Surrogate-model predictions

monoclinic hafnium oxide, Al–Ag defect pair (AlHf–AgHf); estimated DFT-HSE06 (remark: shallow levels aren't counted); (−2/−3) CTL below the CBM 3.43 eV